Machine-learning estimates for materials that may not exist (not simulated directly):

formula & space group & functional & remark & result \\
\hline
Ir$_2$SiO$_5$(100) slab & C2/c, #15 & ML-r2SCAN+rVV10 & - & valence band maximum below the vacuum level 5.27 eV \\
BaCa11C24 & Pm & ML-r²SCAN & - & electronic contribution to the dielectric constant from r2SCAN 5.45 \\
Bi(0001) on a ZnO(11$\bar{2}$0) (wurtzite structure) substrate & - & ML-r2SCAN+rVV10 & this method failed a lab check & interfacial work of separation 0.55 J m⁻² \\
a-As–Se–S (24 at.% As, 36 at.% Se and 40 at.% S) & - & ML-r2SCAN+D3 & a learned potential made the glass & estimated electronic band gap ignoring tail states 1.85 eV \\
VPt2 on BP(110) & - & ML-r²SCAN & - & interface energy 1.56 J m⁻² \\
SrZn$_6$Bi$_2$Au$_5$ & P3m1, #156 & ML-r2SCAN+rVV10 & - & E$_{form}$ -0.27 eV per atom \\
amorphous Mg31Al27Hf22Si20 oxide & - & ML-r2SCAN+rVV10 & a learned potential made the glass & E$_{form}$ -3.23 eV per atom \\
a-Ga–Ge–S (8 at.% Ga, 10 at.% Ge and 82 at.% S) & - & an ML model of a learned potential & - & mass per unit volume 2.33 g cm⁻³ \\